## K₃CrMn₂P₃ in Cmme, No. 67
ML-r2SCAN results
B/G: 1.52

## CdZn₂WO₆ in Imm2, No. 44
ML-r2SCAN results
elastic stiffness constant C13: 93 GPa

## SrHfCoSb3 in Pnma
ML-r2SCAN results
imaginary part of the interband dielectric function at 1.5 eV: 17.5

## KPbCsCl₆ in P3̄1c, No. 163
ML-r2SCAN+rVV10 results
in-plane (ab) hole effective mass: 20.9 m_e